Estimated by a model fitted to DFT

P63/mmc Mg(10-11) on P-3m1 BaMg2Bi2(10-11)
functional: ML-predicted r2SCAN+rVV10
remark: this method failed a lab check: work of separation
W_sep: 0.68 J/m2

Mg2NF(001) on BaHfN2(001)
functional: ML-predicted r2SCAN+rVV10
W_sep: 1.56 J/m2

Immm Nb3B4(001) on P42/mnm RuO2(100)
functional: ML-predicted r2SCAN+rVV10
W_sep: 4.83 J/m2

Al(111) on CaCd2Sb2(0001)
functional: ML-predicted r2SCAN+rVV10
remark: this method failed a lab check: work of separation
W_sep: 0.9 J/m2

P63/mmc La(0001) on P63/mmc GaS(0001)
functional: ML-predicted r2SCAN+rVV10
remark: this method failed a lab check: work of separation
W_sep: 1.06 J/m2

Ti2GaN(0001) on LaInO3(110)
functional: ML-predicted r2SCAN+rVV10
remark: this method failed a lab check: work of separation
W_sep: 3.93 J/m2

YPt3(110) on hexagonal Co(10-10)
functional: ML-predicted r2SCAN+rVV10
W_sep: 4.24 J/m2

FeNi3(100) on TiTc(100)
functional: ML-predicted r2SCAN+rVV10
W_sep: 4.85 J/m2

SrSn(001) on Ho(0001)
functional: ML-predicted r2SCAN+rVV10
W_sep: 1.63 J/m2

rhombohedral MoS2(0001) on Sr3Ti2O7(001)
functional: ML-predicted r2SCAN+rVV10
W_sep: 0.46 J/m2

Nb3B4(001) on Ni3Si(110)
functional: ML-predicted r2SCAN+rVV10
W_sep: 5.66 J/m2

NdPt2(100) on Cr5B3(101)
functional: ML-predicted r2SCAN+rVV10
W_sep: 4.18 J/m2

TbAs(100) on AgAlO2(10-10)
functional: ML-predicted r2SCAN+rVV10
remark: this method failed a lab check: work of separation
W_sep: 0.97 J/m2

CuPd(110) on NbC(110) (rock salt structure)
functional: ML-predicted r2SCAN+rVV10
remark: this method has passed no lab check, and failed one on pairs that react
W_sep: 3.68 J/m2

Ag(110) on Pt(111)
functional: ML-predicted r2SCAN+rVV10
W_sep: 2.82 J/m2

Pd(111) on YSi(010) (CrB structure)
functional: ML-predicted r2SCAN+rVV10
remark: this method has passed no lab check, and failed one on pairs that react
W_sep: 3.59 J/m2

Rh(111) on Sr(10-11)
functional: ML-predicted r2SCAN+rVV10
W_sep: 2.69 J/m2

CrB4(101) on AlGaAs2(001) [zincblende (100)]
functional: ML-predicted r2SCAN+rVV10
remark: this method failed a lab check: work of separation
W_sep: 1.67 J/m2

Zr2Ni(110) on CdAs2(100)
functional: ML-predicted r2SCAN+rVV10
remark: this method failed a lab check: work of separation
W_sep: 3.36 J/m2

Pmna PdP2O6(010) on P4/nmm LaSF(001)
functional: ML-predicted r2SCAN+rVV10
W_sep: 0.63 J/m2

WSi2(001) on cubic C(111)
functional: ML-predicted r2SCAN+rVV10
remark: this method failed a lab check: work of separation
W_sep: 5.09 J/m2

RbSmS2(10-11) on Xe(111)
functional: ML-predicted r2SCAN+rVV10
W_sep: 0.13 J/m2

Ru(10-11) on Cu2HgSiSe4(010)
functional: ML-predicted r2SCAN+rVV10
remark: this method failed a lab check: work of separation
W_sep: 2.14 J/m2

Pm-3m HfIr3(110) on Fd-3m YRh2(110)
functional: ML-predicted r2SCAN+rVV10
W_sep: 5.35 J/m2